Surrogate-model predictions for real and hypothetical materials (not simulated directly)

the manganese chromium oxide Mn2Cr3O8 (#2) (at T = 300 K) was studied in ML-r2SCAN+U, where its phonon thermal diffusivity equals 6 mm²/s.
the lutetium iron aluminum oxide Lu2FeAlO6 (#14) (at T = 300 K) was studied in ML-r2SCAN+U, where its phonon thermal diffusivity equals 2.1 mm²/s.
Within ML-r²SCAN, Ba9O2Cl14 (#147) (at T = 300 K) is found to have a phonon thermal diffusivity of 0.5 mm²/s.
KLaSiS4 (P21) (at 300 K) was studied in ML-r2SCAN+rVV10, where its phonon thermal diffusivity equals 0.6 mm²/s.
the zirconium lead oxide ZrPbO4 (#65) (at T = 300 K) was studied in ML-r²SCAN, where its phonon thermal diffusivity equals 7 mm²/s.
BiNO4 (P21/m) (at 300 K) was studied in ML-r²SCAN, where its phonon thermal diffusivity equals 0.6 mm²/s.
Within ML-r²SCAN, HfZr2Sn3O12 (P-1) (at 300 K) is found to have a phonon thermal diffusivity of 4 mm²/s.
the cadmium iron gallium oxide Cd4FeGaO7 (#194) (at T = 300 K) was studied in ML-r²SCAN, where its phonon thermal diffusivity equals 3.3 mm²/s.
Within ML-r2SCAN+U, BaCaCrF7 (P21/c) (at 300 K) is found to have a phonon thermal diffusivity of 0.5 mm²/s.
Within ML-r2SCAN+rVV10, Li3TlCl6 (R3) (at 300 K) is found to have a phonon thermal diffusivity of 0.6 mm²/s.
Within ML-r2SCAN+rVV10, the potassium magnesium bromide KMgBr3 (#62) (at T = 300 K) is found to have a phonon thermal diffusivity of 0.6 mm²/s.
Within ML-r2SCAN+U+rVV10, CsTiI3 (C2/m) (at 300 K) is found to have a phonon thermal diffusivity of 0.4 mm²/s.
Ba3SrSiGe (#216) (at T = 300 K) was studied in ML-r²SCAN, where its phonon thermal diffusivity equals 1.1 mm²/s.
Within ML-r2SCAN+U, InSi3AgSn6O14 (#13) (at T = 300 K) is found to have a phonon thermal diffusivity of 0.5 mm²/s.
CsTm2Mg3Cu3Se8 (#63) (at T = 300 K) was studied in ML-r²SCAN, where its phonon thermal diffusivity equals 0.7 mm²/s.
Tb3P3Se8S4 (#142) (at T = 300 K) was studied in ML-r²SCAN, where its phonon thermal diffusivity equals 0.4 mm²/s.
Within ML-r2SCAN+rVV10, TlBaPS4 (#62) (at T = 300 K) is found to have a phonon thermal diffusivity of 0.36 mm²/s.
Mg6Te5S (Imm2) (at 300 K) was studied in ML-r²SCAN, where its phonon thermal diffusivity equals 5 mm²/s.
Al3TlRuOsO9 (#186) (at T = 300 K) was studied in ML-r²SCAN, where its phonon thermal diffusivity equals 1.7 mm²/s.
Ba3Sr2CaTeO10 (#11) (at T = 300 K) was studied in ML-r²SCAN, where its phonon thermal diffusivity equals 0.5 mm²/s.
Within ML-r²SCAN, the cesium tin phosphide CsSnP3 (#166) (at T = 300 K) is found to have a phonon thermal diffusivity of 1.9 mm²/s.
Within ML-r²SCAN, Ba2HoNbO6 (I4/m) (at 300 K) is found to have a phonon thermal diffusivity of 0.9 mm²/s.
the calcium manganese selenide CaMnSe2 (#166) (at T = 300 K) was studied in ML-r²SCAN, where its phonon thermal diffusivity equals 1.6 mm²/s.
Within ML-r²SCAN, the silver aluminum iridium selenide AgAlIr4Se8 (#216) (at T = 300 K) is found to have a phonon thermal diffusivity of 3.7 mm²/s.